Machine-learning estimates, not calculations

Formula & Space group & System & Method & Remark & Result \\
\hline
wurtzite AlN & P63mc & Fe on Al's site next to Nb on Al's site & ML-predicted HSE06 & shallow levels aren't counted & ε(0/-1) referenced to the valence band edge 4.38 eV \\
rutile TiO2 & - & single P atom replacing O as a nearest neighbour of Mg at a site normally held by Ti & ML-HSE06 & - & reaction energy gain for Mg_Ti(-2) + P_O(-1) → Mg_Ti–P_O(-3) -0.21 eV \\